Estimated by a model fitted to DFT

A Cl interstitial defect adjacent to a Cr interstitial defect in hexagonal boron nitride was studied in ML-HSE06, where its association energy (energy released on pairing) for Cl$_{i}^{+}$ + Cr$_{i}^{+}$ -> (Cl$_{i}$-Cr$_{i}$)$^{2+}$ equals -0.24 eV.
Within ML-estimated HSE06, La substituting for Hf adjacent to P substituting for Zr in ordered Hf$_{0.5}$Zr$_{0.5}$O$_{2}$ in Pc, #7 (ordered alloy structure) is found to have an association energy (energy released on pairing) for La$_{Hf}^{-}$ + P$_{Zr}^{3-}$ -> (La$_{Hf}$-P$_{Zr}$)$^{4-}$ of 0.1 eV.
W substituting for Zr adjacent to a Li interstitial defect in monoclinic zirconium(IV) oxide was studied in surrogate HSE06, where its association energy (energy released on pairing) for W$_{Zr}^{0}$ + Li$_{i}^{+}$ -> (W$_{Zr}$-Li$_{i}$)$^{+}$ equals 0.18 eV.
Within ML-predicted HSE06, Sr on La's site next to W on La's site in hexagonal La2O3 in P-3m1 is found to have an association energy (energy released on pairing) for Sr$_{La}^{-}$ + W$_{La}^{+}$ -> (Sr$_{La}$-W$_{La}$)$^{0}$ of 0.26 eV.
Within ML-predicted HSE06, Ga substituting for Zr adjacent to a Zr-site vacancy in zircon-type ZrSiO$_{4}$ is found to have an association energy (energy released on pairing) for Ga$_{Zr}^{-}$ + V$_{Zr}^{+}$ -> (Ga$_{Zr}$-V$_{Zr}$)$^{0}$ of 0.78 eV.
La substituting for Cu adjacent to Ti substituting for Cu in cuprite red copper oxide was studied in ML-predicted HSE06, where its association energy (energy released on pairing) for neutral pair from neutral constituents equals 0.2 eV.
Within ML-HSE06, Na on Sn's site next to Nb on Sn's site in rutile SnO2 in P42/mnm is found to have an association energy (energy released on pairing) for neutral pair from neutral constituents of 3.31 eV.
Within ML-predicted HSE06, Lu on Al's site next to Si on N's site in wurtzite AlN in P63mc is found to have an association energy (energy released on pairing) for Fermi energy at the conduction band edge of -0.03 eV.
Li substituting for Ga adjacent to the N self-interstitial in wurtzite gallium mononitride in P6$_{3}$mc, #186 was studied in estimated HSE06, where its association energy (energy released on pairing) for Fermi energy at mid-gap equals 2.26 eV.
Within surrogate HSE06, Al substituting for Ga adjacent to a Cr interstitial defect in InGaZnO$_{4}$ (indium gallium zinc oxide) in P2/m, #10 (ordered alloy structure) is found to have an association energy (energy released on pairing) for Al$_{Ga}^{0}$ + Cr$_{i}^{3+}$ -> (Al$_{Ga}$-Cr$_{i}$)$^{3+}$ of 0.09 eV.
N on O's site next to interstitial Mn in cubic Y2O3 in Ia-3 was studied in estimated HSE06, where its association energy (energy released on pairing) for neutral pair from neutral constituents equals 2.19 eV.
Ta on C's site next to interstitial Ni in 4H-SiC in P63mc was studied in surrogate HSE06, where its association energy (energy released on pairing) for Ta$_{C}^{+}$ + Ni$_{i}^{0}$ -> (Ta$_{C}$-Ni$_{i}$)$^{+}$ equals 0.64 eV.